According to ML-HSE06, the (001) surface of CsNa2BO3 [Pmmn] (from the bulk band edges) has an ionization energy of 3.18 eV.
At the ML-HSE06 level, CaH6N3Na (010) [P2_1/c] (from the bulk band edges) shows an ionization energy of 4.82 eV.
According to ML-HSE06, O7Pt2Sc2 (100) [Fd-3m] (from the bulk band edges) has an ionization energy of 6.48 eV.
According to ML-r2SCAN, CaSnSr (101) [Pnma] (from the bulk band edges) has an ionization energy of 3.04 eV.
According to ML-HSE06, Bi3GaO6 (110) [Cmc2_1] (from the bulk band edges) has an ionization energy of 6.14 eV.
According to ML-r2SCAN, Be3Ca5Mg2O10 (211) [Imma] (from the bulk band edges) has an ionization energy of 4.67 eV.
At the ML-HSE06 level, the (101) surface of Cs2Li2B2P4O15 [P-1] (from the bulk band edges) shows an ionization energy of 7.88 eV.
According to ML-r2SCAN+rVV10, Cs4Hf3Se14 (110) [C2/c] (from the bulk band edges) has an ionization energy of 4.37 eV.
According to ML-HSE06, the (010) surface of Er3B5O12 [Pmna] (from the bulk band edges) (remark: 4f levels left out) has an ionization energy of 7.83 eV.
At the ML-HSE06 level, the (131) surface plane of GaSbO4 (gallium antimonate) [Cmmm] (from the bulk band edges) shows an ionization energy of 8.72 eV.
At the ML-r2SCAN+U level, the (102) surface plane of Fe2CrO4 (chromium ferrite) [P4_1] (from the bulk band edges) shows an ionization energy of 4.98 eV.
According to ML-r2SCAN+rVV10, In4RaSe7 (010) [Pc] (from the bulk band edges) has an ionization energy of 5.90 eV.
According to ML-r2SCAN+rVV10, the (001) surface of MnCs2AsTe2 [I-4m2] (from the bulk band edges) has an ionization energy of 2.73 eV.
According to ML-HSE06, the (201) surface of LaBiOS2 [C2/m] (from the bulk band edges) has an ionization energy of 5.50 eV.
At the ML-r2SCAN+U level, CrMoO6Sb (110) [P4_2nm] (from the bulk band edges) shows an ionization energy of 6.59 eV.
At the ML-HSE06 level, Ba3Fe2O6 (100) [I4/mmm] (from the bulk band edges) shows an ionization energy of 4.43 eV.
At the ML-r2SCAN+U level, the (111) surface plane of CoF2 (cobaltous fluoride) [Fm-3m] (from the bulk band edges) shows an ionization energy of 7.62 eV.
According to ML-r2SCAN, Cu2S4ZnZr (110) [I-42m] (from the bulk band edges) has an ionization energy of 5.54 eV.
At the ML-r2SCAN level, the (11-1) surface of NaCu2F8 [C2] (from the bulk band edges) shows an ionization energy of 9.31 eV.
According to ML-HSE06, the (010) surface of Ca2P2O7 [P21/c] (from the bulk band edges) has an ionization energy of 8.03 eV.
According to ML-HSE06, the (11-20) surface of K2NaP [R3m] (from the bulk band edges) has an ionization energy of 2.53 eV.
According to ML-HSE06, Ca8Ga3Ge3IN4 (100) [P2_1] (from the bulk band edges) has an ionization energy of 2.92 eV.
According to ML-HSE06, F12MoSn2Ti (11-1) [C2/c] (from the bulk band edges) has an ionization energy of 7.28 eV.
According to ML-HSE06, the (010) surface of Cu2HgSiTe3Se [Cm] (from the bulk band edges) has an ionization energy of 5.48 eV.
At the ML-HSE06 level, O3STiTl4 (30-1) [P2_1/m] (from the bulk band edges) shows an ionization energy of 5.09 eV.
According to ML-r2SCAN, Ir2O12Y5 (100) [C2/m] (from the bulk band edges) has an ionization energy of 2.84 eV.
At the ML-r2SCAN+U level, the (110) surface of ZnFeSi2O6 [C2/c] (from the bulk band edges) shows an ionization energy of 5.94 eV.
According to ML-HSE06, AlAs3CdO11Zr (101) [I-4m2] (from the bulk band edges) has an ionization energy of 7.83 eV.
At the ML-HSE06 level, FeMoO6Ti (110) [P4_2nm] (from the bulk band edges) shows an ionization energy of 6.74 eV.
According to ML-r2SCAN, AgO5PSi (110) [C2/c] (from the bulk band edges) has an ionization energy of 7.01 eV.
At the ML-r2SCAN level, Al2Ga2HInO8 (001) [P-1] (from the bulk band edges) shows an ionization energy of 7.26 eV.
At the ML-HSE06 level, the (100) surface plane of LaNbO4 (lanthanum orthoniobate) [I4_1md] (from the bulk band edges) shows an ionization energy of 7.40 eV.